Surrogate-model predictions for real and hypothetical materials:

Crystal; Symmetry; Case; Method; Remark; Result
GaTaO4; Pbcn; Ti on Ga's site; an ML model of the study of a defect (r2SCAN, against HSE06's band edges); further charges may be stable; energy of formation of the defect with the Fermi energy at the gap centre, in the growth limit that favours it -0.9 eV
BeTe; P63mc; substitutional Zn impurity at the Be site, at the chemical potential limit most favorable to the defect; ML-r2SCAN with HSE06 band edges; further charges may be stable; formation energy with the Fermi level at midgap 0.1 eV
MoSe2; P63/mmc; substitutional Si impurity at the Se site, at the chemical potential limit most favorable to the defect; ML-r2SCAN+rVV10 with HSE06 band edges; further charges may be stable; formation energy with the Fermi level at midgap 2.1 eV
Ag2CdSiTe2Se2; C2; substitutional F impurity at the Te site, at the chemical potential limit most favorable to the defect; ML-r2SCAN+rVV10 with HSE06 band edges; further charges may be stable; formation energy with the Fermi level at midgap 1.4 eV
ThIn2P2; P63/mmc; vacancy on the P sublattice, at the chemical potential limit most favorable to the defect; ML-r2SCAN+rVV10 with HSE06 band edges; further charges may be stable; formation energy with the Fermi level at midgap 2.1 eV
RbHoO2; R-3m; interstitial Ho, in the growth that favours it most; ML-r2SCAN with HSE06 band edges; further charges may be stable; formation energy with the Fermi level at midgap 4.6 eV
Pb2Ti3O8; C2/m; substitutional Fe impurity at the Ti site; an ML model of the study of a defect (r2SCAN+rVV10, against HSE06's band edges); further charges may be stable; energy of formation of the defect with the Fermi energy at the gap centre, in the growth limit that favours it -0.1 eV
Tm2S3; P21/m; substitutional Ir impurity at the Tm site; an ML model of the study of a defect (r2SCAN, against HSE06's band edges); further charges may be stable; energy of formation of the defect with the Fermi energy at the gap centre, in the growth limit that favours it 1.7 eV
Sr4RhTaO8; Cmmm; substitutional Ti impurity at the Ta site, at the chemical potential limit most favorable to the defect; ML-r2SCAN with HSE06 band edges; further charges may be stable; formation energy with the Fermi level at midgap -0.9 eV
cubic antiperovskite K3OI; -; substitutional In impurity at the K site, at the chemical potential limit most favorable to the defect; ML-r2SCAN+rVV10 with HSE06 band edges; further charges may be stable; formation energy with the Fermi level at midgap 2.1 eV
K2Zn3S4; Ibam; interstitial Zn, in the growth that favours it most; ML-r2SCAN with HSE06 band edges; further charges may be stable; formation energy with the Fermi level at midgap 2.0 eV
Li7Ti2In8N11; P21/c; Li vacancy, in the growth that favours it most; ML-r2SCAN with HSE06 band edges; further charges may be stable; formation energy with the Fermi level at midgap 0.8 eV
ScLuO3; P63cm; interstitial Sc, at the chemical potential limit most favorable to the defect; ML-r2SCAN with HSE06 band edges; further charges may be stable; formation energy with the Fermi level at midgap -0.9 eV
Sr2BiV3O11; P-1; Pb on Bi's site, in the growth that favours it most; ML-r2SCAN with HSE06 band edges; further charges may be stable; formation energy with the Fermi level at midgap 0.3 eV
Tl3TaTe4; Pnma; Ta on Te's site, in the growth that favours it most; ML-r2SCAN+rVV10 with HSE06 band edges; further charges may be stable; formation energy with the Fermi level at midgap 4.0 eV
tetragonal Sr2CaWO6; -; substitutional Sc impurity at the W site; an ML model of the study of a defect (r2SCAN, against HSE06's band edges, with one trapped carrier's self-interaction removed); further charges may be stable; energy of formation of the defect with the Fermi energy at the gap centre, in the growth limit that favours it 1.7 eV
Ag2MgSiTe4; I-42m; Al on Mg's site; an ML model of the study of a defect (r2SCAN+rVV10, against HSE06's band edges); further charges may be stable; energy of formation of the defect with the Fermi energy at the gap centre, in the growth limit that favours it 0.7 eV
BaTe2O6; Cmcm; Cl interstitial, at the chemical potential limit most favorable to the defect; ML-r2SCAN with HSE06 band edges; further charges may be stable; formation energy with the Fermi level at midgap 2.7 eV
In3AlSeS5; P31; Ti on Al's site; an ML model of the study of a defect (r2SCAN, against HSE06's band edges, with one trapped carrier's self-interaction removed); further charges may be stable; energy of formation of the defect with the Fermi energy at the gap centre, in the growth limit that favours it 0.5 eV
Ca2As7I; P213; H interstitial; an ML model of the study of a defect (r2SCAN, against HSE06's band edges); further charges may be stable; energy of formation of the defect with the Fermi energy at the gap centre, in the growth limit that favours it 1.5 eV
BaLa3As3S; P2/m; substitutional P impurity at the S site, at the chemical potential limit most favorable to the defect; ML-r2SCAN with HSE06 band edges; further charges may be stable; formation energy with the Fermi level at midgap 0.3 eV
TeSO4; Cc; substitutional N impurity at the O site; an ML model of the study of a defect (r2SCAN, against HSE06's band edges, with one trapped carrier's self-interaction removed); further charges may be stable; energy of formation of the defect with the Fermi energy at the gap centre, in the growth limit that favours it 2.7 eV
LiCrSnS4; C2/m; Se interstitial; an ML model of the study of a defect (r2SCAN+rVV10, against HSE06's band edges); further charges may be stable; energy of formation of the defect with the Fermi energy at the gap centre, in the growth limit that favours it 1.9 eV
Ca5CuO6; C2/m; Cu on the Ca site, at the chemical potential limit most favorable to the defect; ML-r2SCAN with HSE06 band edges; further charges may be stable; formation energy with the Fermi level at midgap 0.5 eV